formula & space group & method & enthalpy of formation [eV atom⁻¹] \\
\hline
AgRuO(AsO4) & P212121 & ML-r2SCAN+rVV10 & -1.0 \\
CsBa$_2$BiI$_2$ & P$\bar{3}$m1 & ML-r2SCAN+rVV10 & -1.6 \\
GeSbPt$_5$ & P4/mmm & ML-DFT (r2SCAN) & -0.2 \\
Mg$_2$PdSn & P4/mmm & ML-DFT (r2SCAN) & -0.4 \\
Eu$_2$Mg$_2$InGe$_4$Sb$_6$Pd$_8$ & P4mm & ML-DFT (r2SCAN) & -0.6 \\
Na$_2$LiTa$_3$Bi$_6$O$_{18}$ & Pmn2$_1$ & ML-DFT (r2SCAN) & -2.1 \\
Sc$_4$GaC$_2$S & P$\bar{3}$ & ML-DFT (r2SCAN) & -1.0 \\
Cs$_2$PO$_3$F & Pnma & ML-DFT (r2SCAN) & -2.6 \\
Mg$_4$Mn$_2$Te$_5$CSe$_2$ & R$\bar{3}$ & ML-r2SCAN+rVV10 & -0.7 \\
Mg$_2$U$_3$TaGe$_2$O$_8$ & C2/m & ML-hybrid DFT (HSE06) & -2.6 \\
Rb$_3$NbO$_4$ & Immm & ML-DFT (r2SCAN) & -2.3 \\
Rb2PtSe2 & Cmc21 & ML-r2SCAN+rVV10 & -1.0 \\